Surrogate-model predictions

Fm-3m Cu(110) on R-3m PdCoO2(01-12) / ML-r2SCAN+rVV10 / ideal work of separation: 2.15 J/m^2
AlB2-type YSi2(11-20)/monoclinic Zn3Mo2O9(001) / ML-r2SCAN+rVV10 (remark: this method failed a lab check: work of separation) / ideal work of separation: 1.04 J/m^2
P63/mmc Ti2AlC(0001) on Pnma PrScO3(100) / ML-r2SCAN+rVV10 (remark: this method failed a lab check: work of separation) / ideal work of separation: 2.45 J/m^2
delafossite PtCoO2(0001)/AlB2-type YSi2(10-11) / ML-r2SCAN+rVV10 / ideal work of separation: 5.23 J/m^2
Fd-3m CoCr2O4(110) on P31c Ge3N4(10-10) / ML-r2SCAN+rVV10 / ideal work of separation: 2.26 J/m^2
Imm2 Cu2GeTe3(121) on Fddd RuAl2(111) / ML-r2SCAN+rVV10 (remark: this method failed a lab check: work of separation) / ideal work of separation: 1.7 J/m^2
Fm-3m NbC(100) on Fm-3m TbTe(100) / ML-r2SCAN+rVV10 / ideal work of separation: 1.11 J/m^2
tetragonal ZrSiSe(001)/D022 NbGa3(001) / ML-r2SCAN+rVV10 / ideal work of separation: 1.53 J/m^2
orthorhombic ZnGeN2(010)/tetragonal CaHCl(001) / ML-r2SCAN+rVV10 / ideal work of separation: 0.88 J/m^2
cubic ZrC(100)/monoclinic TaS3(10-2) / ML-r2SCAN+rVV10 / ideal work of separation: 1.02 J/m^2
I4/mcm CuAl2(110) on P-62m Pd2Si(10-10) / ML-r2SCAN+rVV10 / ideal work of separation: 2.93 J/m^2
ε-Cu15Si4(110)/rhombohedral NaTlO2(10-14) / ML-r2SCAN+rVV10 (remark: this method failed a lab check: work of separation) / ideal work of separation: 1.4 J/m^2